Estimated by a model fitted to DFT

Calculations on cubic Nb$_3$Sn(110) on a monoclinic PbTi$_3$O$_7$(100) substrate with surrogate r2SCAN+rVV10 (remark: this method failed a lab check: work of separation) yield a work of separation per unit area of 2.3 J m⁻².
Calculations on C15 YRh$_2$(100) on a cubic LuMg(100) substrate with surrogate r2SCAN+rVV10 yield a work of separation per unit area of 4.1 J m⁻².
Calculations on D0a TaNi$_3$(010) on a bcc Ta(110) substrate with surrogate r2SCAN+rVV10 yield a work of separation per unit area of 5.4 J m⁻².
Calculations on trigonal BaMg$_2$Sb$_2$(0001) on an orthorhombic Sb$_2$Se$_3$(101) substrate with surrogate r2SCAN+rVV10 yield a work of separation per unit area of 0.4 J m⁻².
With surrogate r2SCAN+rVV10, we obtain for hexagonal Dy(10-10) on an AlB2-type YSi$_2$(10-10) substrate a work of separation per unit area of 2.6 J m⁻².
Calculations on tetragonal Ta$_4$N$_5$(001) on a β-CdUO$_4$(010) substrate with surrogate r2SCAN+rVV10 (remark: this method failed a lab check: work of separation) yield a work of separation per unit area of 2.5 J m⁻².
Calculations on P4132 Nb3Al2C(100) on Cmcm HfSi2(001) with surrogate r2SCAN+rVV10 yield a work of separation per unit area of 3.2 J m⁻².
With surrogate r2SCAN+rVV10, we obtain for P6/mmm YSi2(10-10) on Pm-3m VIr3(110) a work of separation per unit area of 4.8 J m⁻².
Calculations on R3c Ag3AsS3(11-20) on Ibam SiSe2(010) with surrogate r2SCAN+rVV10 yield a work of separation per unit area of 0.3 J m⁻².
Calculations on Fd-3m LuIr2(110) on I-42d CuInSe2(101) with surrogate r2SCAN+rVV10 (remark: this method failed a lab check: work of separation) yield a work of separation per unit area of 2.1 J m⁻².
With surrogate r2SCAN+rVV10, we obtain for fcc Au(111) on a tetragonal CuAl$_2$(101) substrate a work of separation per unit area of 2.7 J m⁻².
With surrogate r2SCAN+rVV10, we obtain for cementite-type Cr$_3$C(011) on a cubic SrPd$_2$(100) substrate a work of separation per unit area of 2.9 J m⁻².